# Values estimated by a neural network for materials that may not exist (not first-principles results)

- RuO2(100) [P42/mnm]/BiVO4(010) [C2/c] Schottky contact, coincidence cell 3: ML-r2SCAN+rVV10 with HSE06 band edges (remark: this method failed a lab check) electron barrier 1.17 eV
- NbN(10-10) [P-6m2]/Y2Si2O7(110) [C2/m] Schottky contact: ML-r2SCAN+rVV10 with HSE06 band edges (remark: this method failed a lab check) electron barrier 3.35 eV
- TaMoN(001) [P4/nmm]/HfPdSn(100) [F-43m] Schottky contact: ML-r2SCAN+rVV10 with HSE06 band edges (remark: this method failed a lab check) electron barrier 0.20 eV
- W5Si3(110) [I4/mcm]/Gd2Ti2O7(100) [Fd-3m] Schottky contact: ML-r2SCAN+rVV10 with HSE06 band edges (remark: this method failed a lab check; 4f levels left out) electron barrier 0.63 eV